Surrogate-model predictions

I4/m CsAgO(100) on R-3 CaSnF6(01-12) was studied in estimated r2SCAN+rVV10, where its ideal work of separation equals 0.8 J m⁻².
R-3m RbNdS2(0001) on R-3c Cr2O3(0001) was studied in estimated r2SCAN+rVV10, where its ideal work of separation equals 0.6 J m⁻².
Within estimated r2SCAN+rVV10, tetragonal WB(001) deposited on cubic ZrIr₃(100) is found to have an ideal work of separation of 5.4 J m⁻².
cubic Rb₂PtCl₆(111) deposited on α-SrBr₂(100) was studied in estimated r2SCAN+rVV10, where its ideal work of separation equals 0.4 J m⁻².